Machine-learning estimates, not calculations

Within estimated r²SCAN, interstitial Fe (Feᵢ) diffusion in monoclinic zirconia (doubly positive) is found to have a migration barrier of 3.09 eV. Within surrogate r²SCAN, B migration by the interstitial mechanism in Ga2O3 in C2/m (β-phase, charge +1) is found to have a migration barrier of 1.15 eV. Within surrogate r²SCAN, As migration by the interstitial mechanism in ZnSe in F-43m (zinc-blende, charge +2) is found to have a migration barrier of 0.64 eV. Within estimated HSE06, interstitial K (Kᵢ) diffusion in tetragonal tin monoxide (singly positive) is found to have a migration barrier of 0.54 eV. The K–vacancy pair moving on the C sublattice in 3C-silicon carbide (singly positive) was studied in ML-predicted r²SCAN, where its migration barrier equals 5.15 eV.